Machine-learning estimates, not calculations

Q: What does estimated r2SCAN+rVV10 give for RuAl(111) [Pm-3m]/Ni(111) [Fm-3m]?
A: The ideal work of separation is 4.28 J/m2.